Crystal; Symmetry; Case; Theory; Remark; Result
Ti₅TaN₆; P4/nmm, #129; -; ML-r²SCAN; -; E_form -1.81 eV per atom
amorphous SiO2/HfO2 with an oxide layer of 75% V and 25% Yb; -; -; ML-r²SCAN; "a learned potential made the glass; this method failed a lab check; the HfO2 is largely crystalline"; threshold voltage shift -0.154 V
Rh₆CuZn₅; Immm, #71; -; ML-r²SCAN; -; bulk modulus 198 GPa
Sb₇Si₁₉Te₇₄ glass; -; -; ML-r2SCAN with HSE06's shift; "a learned potential made the glass; this method failed a lab check"; estimated optical gap E_opt from Tauc extrapolation 0.88 eV
In₀.₃₁₂₅Ga₀.₆₈₇₅As₀.₇₅Sb₀.₂₅–In₀.₁₂₅Al₀.₈₇₅As₀.₁₂₅Sb₀.₈₇₅ heterointerface, strained to In₀.₅Al₀.₅As (001); -; -; ML-HSE06 + SOC; this method failed a lab check; conduction band discontinuity ΔE_c (positive if higher in In₀.₁₂₅Al₀.₈₇₅As₀.₁₂₅Sb₀.₈₇₅) 0.70 eV
monolayer MoSSe (Se side down) on HfSiS; -; -; ML-r2SCAN+rVV10; -; ideal work of separation (unrelaxed) 0.30 J m⁻²
1L Bi₂Se₃/Pd(100); -; -; ML-r2SCAN+rVV10 with HSE06 band edges; this method failed a lab check; Φ_Bn -0.47 eV
K₀.₅Na₀.₅Ta₀.₅Sb₀.₅O₃–SrₓPb₁₋ₓTiO₃ (x = 0.5) heterointerface, strained to Sr₀.₅Pb₀.₅Sn₀.₂₅Ti₀.₇₅O₃ (001); -; -; an ML model of a dielectric-dependent hybrid + SOC; this method failed a lab check; conduction band discontinuity ΔE_c (positive if higher in Sr₀.₅Pb₀.₅TiO₃) -1.14 eV
ordered Ga₁.₇₅Al₀.₂₅O₃; P1̄, #2; Liᵢ center; an ML model of the study of a defect (r2SCAN, against HSE06's band edges); further charges may be stable; defect formation energy (DFE) with E_F at the center of the band gap, under defect-favoring growth conditions 0.47 eV
1L HfS₂/Al(110); -; -; ML-r2SCAN+rVV10; -; ideal work of separation (unrelaxed) 0.73 J m⁻²
amorphous Si69Al19Ge12 oxide; -; -; ML-r²SCAN; a learned potential made the glass; static dielectric constant 4.47
La₄C₇; P2₁/c, #14; N_C center, under the most favorable growth conditions for the defect; ML-r2SCAN with HSE06 band edges; further charges may be stable; formation energy (E_F = E_g/2) -0.65 eV